Neural-network predictions for known or invented materials

With ML-r2SCAN, we obtain for Fe8 Ru1 in Fmmm a bulk modulus of 180 GPa.